A fitted model's guesses for known or invented materials (not simulated directly)

According to ML-r2SCAN, Hf3Ce (P6_3/m) (remark: without LO-TO splitting) has a highest Γ-point phonon frequency of 143 cm^-1.

At the ML-r2SCAN+U level, Fe3Rb5Si6 (I-42d) (remark: without LO-TO splitting) shows a highest Γ-point phonon frequency of 479 cm^-1.